In place of calculations or measurements, all entries below give a machine-learned model's estimate of what the named method would yield. Some random noise has been added.

[surrogate HSE06] The defect-pair binding energy (all species neutral, positive for attraction) for an extra H atom between lattice sites immediately neighbouring the Co_Si substitutional defect in silicon is 2.16 eV.
The predicted binding energy (separated minus paired, all defects neutral) for Hf on the W sublattice immediately neighbouring B substituting for W in WSe2 (P63/mmc), using surrogate HSE06, is 0.5 eV.
The surrogate r2SCAN+rVV10 result for the relaxed interfacial work of separation of TiN(001) on NiGe(210) (MnP structure) with a sheet density of 5.0e14 Ti atoms per cm² trapped beneath the film (remark: this method has passed no lab check, and failed one on pairs that react) is 2.0 J/m2.
This section concerns the Rh(111)/LiTaO3(10-10) (lithium niobate structure) boundary decorated with F at a coverage of 0.17 ML (remark: not checked against measurements), whose relaxed work of separation (cost per unit area of detaching the film, with the impurity on the more favourable face) in surrogate r2SCAN is 0.72 J/m².
The short answer is that the surrogate r2SCAN interface segregation energy (lowest-energy interface site minus semiconductor bulk site) for ZrGe on SiGe(110) with a single Cu interstitial at the interface (remark: an idealized interface) is -2.11 eV.
Entry for substitutional Co on the Si site adjacent to F at an interstitial site in SiGe, ordered as zinc blende (the real alloy is random): surrogate HSE06 pair binding strength (energy by which the neutral pair lies below its separate neutral constituents) = 0.87 eV.
In the case of Ru(0001) on matlockite-type BiOCl(001) with C at a coverage of 1/2 ML trapped beneath the film (remark: not checked against measurements), the separation energy per unit area (after relaxation, impurity kept on the side that minimizes the energy) from surrogate r2SCAN is 0.0 J/m2.
Question: For an interface holding 1.0e15 atoms/cm² of C between W(110) and rock salt-type HfC(001) (remark: not checked against measurements), what is the film-substrate work of separation (including relaxation, with the impurity remaining on the surface where it is more stable) in surrogate r2SCAN? Answer: about 2.6 J/m2.
Entry for the Sb-on-Si substitution next to the Co interstitial in silicon (remark: all defects neutral): surrogate HSE06 pairwise binding energy = 0.6 eV.
Property: segregation energy per atom (most stable interface position minus a position inside the semiconductor); system: a single Mn interstitial where amorphous Zr0.8Sc0.2O1.9 meets Ge(001) (remark: an idealized interface; a learned potential made the glass); surrogate r2SCAN value: about -1.3 eV.
For a single Pt interstitial and one Ti atom in an interstitial position in adjacent positions in the tetragonal SrTiO3 lattice, the surrogate HSE06 pair stabilization energy (energy saved by combining two neutral defects into a neutral complex) is about 1.2 eV.
The surrogate HSE06 prediction for the incremental interstitial binding energy of a single Zn interstitial added to a vacancy decorated with two Se on adjacent substitutional sites in germanium (remark: all defects neutral) is 3.75 eV.
Surrogate HSE06 predicts the complex binding energy (sum of the two neutral formation energies minus that of the neutral pair) for a pair of adjacent defects in zinc-blende ZnTe comprising an empty Te lattice site and the Zn_i defect to be 2.1 eV.
We consider a layer of K(110) on a substrate of N-ended ε-Fe2N-type Ta2N(0001) with 5.0 O atoms per square nanometre sandwiched between them (remark: this method has passed no lab check, and failed one on pairs that react), for which the surrogate r2SCAN+rVV10 relaxed work of separation (impurity left on the energetically preferred surface) is 1.0 J/m².
We report the surrogate HSE06 pair binding energy (neutral charge states, negative if unbound) for the 1NN complex of Bi occupying one Hf site with Co at a site normally held by Hf in polar orthorhombic HfO2 as about 4.6 eV.
Note on a substitutional Sb atom where Zr3Cu4Si2 (relaxed from COD 1539121) meets Si(110) (remark: an idealized interface): interfacial dopant segregation energy with surrogate r2SCAN is about -0.9 eV.
The predicted relaxed separation work for Ir(001) on TiN(001) (rock salt structure) with a sheet density of 5.0e14 F atoms per cm² where the two meet (remark: this method has passed no lab check, and failed one on pairs that react), using surrogate r2SCAN+rVV10, is 0.90 J/m2.
What does surrogate HSE06 give for the pair binding energy (energy of the isolated neutral defects minus that of the neutral pair) of the 1NN complex of a single Zr atom replacing Ce with an extra Mo atom between lattice sites in fluorite CeO2? 1.2 eV.
